About these data: all values are estimated by a machine-learned model of the named method and are neither calculated nor measured. Some random noise has been added.

System: Se on Si's site next to Ta on Ge's site in zinc-blende SiGe (F-43m, an ordered alloy); functional: ML-HSE06 hybrid DFT; E_bind (neutral pair from neutral constituents, energy cost of separating the pair): 1.5 eV.
Modelling the complex formed when the Fe_i defect joins a vacancy decorated with four Si on adjacent substitutional sites in diamond-cubic Ge (Fd-3m) with ML-HSE06 hybrid DFT, one finds that the interstitial detachment energy (cost of moving the added interstitial far from the cluster, all species neutral) is about 4.9 eV.
Turning to Bi on Si's site next to Se on Ge's site in zinc-blende SiGe (F-43m, an ordered alloy), the ML-HSE06 hybrid DFT binding energy E_b for neutral pair from neutral constituents (energy released on pairing) amounts to 1.0 eV.
The table lists the ML-HSE06 hybrid DFT pairing energy (energy cost of separating the pair) for neutral pair from neutral constituents for F on Si's site next to interstitial N in zinc-blende SiGe (F-43m, an ordered alloy) as 2.2 eV.
The ML-HSE06 hybrid DFT result for the association energy (isolated defects minus complex) for neutral defects of a defect pair of substitutional oxygen and substitutional beryllium in diamond-cubic germanium (Fd3̄m) is about 1.7 eV.
Here the pairing energy (neutral pair from neutral constituents, positive means attraction) for a complex of a Ba dopant on a Ge site and a vanadium dopant on a Ge site in zinc-blende SiGe (F-43m, an ordered alloy) is given by ML-HSE06 hybrid DFT as 1.71 eV.
The predicted binding energy (positive if they attract) (between neutral defects) for the carbon–boron complex (C_{Ge}–B_{Si}) in zinc blende SiGe (No. 216, an ordered alloy), using ML-HSE06 hybrid DFT, is -0.66 eV.
